Surrogate-model predictions

We ran ML-estimated HSE06 on an interstitial O atom next to one Cu atom in an interstitial position in 4H-SiC (P63mc) and found that its binding energy of the pair in charge state +1 is 0.85 eV.